None of the values below was calculated or measured; each is a machine-learned estimate of what the named method would yield. Some random noise has been added.

For the In(101)/MnP-type NiSi(011) interface after the addition of C at 1 monolayer coverage (remark: not checked against measurements), the relaxed work of separation (impurity left on the energetically preferred surface) at the estimated r2SCAN level of theory is 0.90 J/m².
Checked the estimated r2SCAN interfacial dopant segregation energy for a single C interstitial at the buried interface of VIr3-covered Ge(001) (remark: an idealized interface) and got -3.2 eV.
For a complex of an interstitial W atom and one Mg atom in place of a host Si atom at nearest-neighbour separation in SiGe, ordered as zinc blende (the real alloy is random), the neutral-pair binding energy expected from estimated HSE06 is 1.80 eV.
The entry for Ag(111) on CuAl2-type Ni2B(112) with a sheet density of 9.9e14 H atoms per cm² trapped beneath the film (remark: this method has passed no lab check, and failed one on pairs that react) records the estimated r2SCAN+rVV10 relaxed separation work as 2.1 J/m2.
Within estimated r2SCAN, the work of separation for an overlayer of Sr(001) on BaO-ended BaZrO3(001) (cubic perovskite structure) with 2.8e14 atoms/cm² of H at the buried interface (remark: not checked against measurements) comes to 0.55 J/m2.
The predicted binding energy (energy released when two neutral defects form a neutral pair) for Mn occupying one Ge site directly beside Cr at a site normally held by Ge in SiGe, ordered as zinc blende (the real alloy is random), using estimated HSE06, is 0.1 eV.
The estimated HSE06 functional places the stepwise interstitial binding energy for a cluster of two In substituted next to a vacancy in Ge (Fd-3m) with Ni at an interstitial site attached (remark: all defects neutral) at 2.20 eV.
The estimated r2SCAN number for the interface segregation energy of the Ti2In5/Si(001) heterointerface hosting an extra Hf atom between lattice sites (remark: an idealized interface) is -2.80 eV.
Within the estimated HSE06 approximation, the binding energy (energy released when two neutral defects form a neutral pair) for a complex of S on the O sublattice and Ge substituting for Zn at nearest-neighbour separation in wurtzite ZnO takes the value -0.3 eV.
Evaluating the relaxed work of separation (cost per unit area of detaching the film, with the impurity on the more favourable face) for Y(0001) deposited over O at a coverage of 0.88 ML on MgO(001) (rock salt structure) (remark: not checked against measurements) with estimated r2SCAN gives 0.6 J/m2.
In estimated HSE06, the neutral-state binding energy associated with the first-neighbour pair formed by substitutional W on the Si site and the C vacancy in SiC (F-43m) is 2.8 eV.
For the work of separation (relaxed separated slabs minus the joined interface, per unit area, with the impurity on its preferred side) of the Ni(111)/Ta-ended TaN(0001) (ε-TaN structure) boundary decorated with 8.6 atoms/nm² of N (remark: not checked against measurements), estimated r2SCAN yields about 3.1 J/m².
What does estimated HSE06 give for the pair binding energy (energy of the isolated neutral defects minus that of the neutral pair) of a complex of Bi substituting for Si and F on the Si sublattice at nearest-neighbour separation in SiGe (F-43m)? 1.0 eV.
For a system consisting of an interface holding Cr at an areal density of 11.8 nm^-2 between RuAl(110) and Re-ended rhenium diboride-type ReB2(0001) (remark: this method has passed no lab check, and failed one on pairs that react), the estimated r2SCAN+rVV10 work of separation (relaxed, with the impurity staying on whichever surface gives the lower energy) is 4.7 J/m².
Method: estimated r2SCAN; property: interfacial segregation energy (energy at the preferred interface site, taking the semiconductor interior as zero); structure: one W atom in an interstitial position at the interface that SiGe(001) forms with ZrSi2 (remark: an idealized interface); value: about -2.36 eV.
